formula; symmetry; theory; bulk modulus [GPa]
YRb2Sb4O12At; #8; ML-r²SCAN+rVV10; 81
Ca6Ge2O; #14; ML-r²SCAN; 39.9